Provenance: each value below was estimated by a machine-learned model emulating the named method, and none was calculated or measured. Some random noise has been added.

The predicted work of separation (relaxed, with the impurity staying on whichever surface gives the lower energy) for the Ni(001)/SrO-ended cubic perovskite-type SrTiO3(001) interface with B at 5.3 atoms per nm² (remark: not checked against measurements), using ML-r2SCAN, is 1.7 J/m².
Entry for Nb(110)/scheelite-type LiYF4(101) with 9.9 atoms/nm² of Mg between film and substrate (remark: not checked against measurements): ML-r2SCAN interfacial work of separation = about 0.6 J/m2.
We consider Au(111) on rock salt-type TiN(110) with an amount of B equivalent to 0.15 ML where the two meet (remark: this method has passed no lab check, and failed one on pairs that react), for which the ML-r2SCAN+rVV10 relaxed work of separation is 2.32 J/m2.
In ML-r2SCAN+rVV10, the separation energy per unit area (after relaxation, impurity kept on the side that minimizes the energy) associated with the Fe(110)/CuAl2-type Ni2B(101) junction incorporating 1.0e15 B atoms per square centimetre (remark: this method has passed no lab check, and failed one on pairs that react) is 4.3 J/m2.
System: the In(101)/rock salt-type TaN(110) interface with F at 9.2 atoms per nm² (remark: not checked against measurements); functional: ML-r2SCAN; relaxed work of adhesion: 0.00 J/m².
ML-r2SCAN+rVV10 | the Cu(111)/HfO2(-111) (baddeleyite structure) junction incorporating C at an areal density of 8.0 nm^-2 (remark: this method failed a lab check: a work of adhesion's change between two substrates) | work of adhesion (energy per area to part the interface into relaxed surfaces, leaving the impurity where the energy is lower) | 1.06 J/m²
Property: separation energy per unit area (after relaxation, impurity kept on the side that minimizes the energy); system: Fe(110) bonded to Al-ended γ-LiAlO2-type LiAlO2(101) with S at 0.71 monolayer coverage in between (remark: not checked against measurements); ML-r2SCAN value: 0.16 J/m2.
For a system consisting of Pb(111) on RuB2(110) (ruthenium diboride structure) with 7.3 atoms of B per square nanometre between them (remark: not checked against measurements), the ML-r2SCAN relaxed separation energy per unit area is 1.1 J/m2.
As for Bi(0001) in contact with Mo-ended MoB2(0001) (rhombohedral MoB2 structure) across an interface containing 7.2 atoms/nm² of F (remark: this method has passed no lab check, and failed one on pairs that react), the relaxed interfacial work of separation with ML-r2SCAN+rVV10 comes out at 0.5 J/m².
In ML-r2SCAN, the work of separation associated with the In(101)-on-rock salt-type TiN(110) interface carrying 2.6 B atoms per square nanometre (remark: not checked against measurements) is about 1.54 J/m².
This section concerns the Ni(001)/zinc blende-type SiC(110) interface after the addition of an amount of Mg equivalent to 1/4 ML (remark: this method failed its lab check), whose relaxed work of separation (impurity left on the energetically preferred surface) in ML-r2SCAN+rVV10 is 3.10 J/m2.
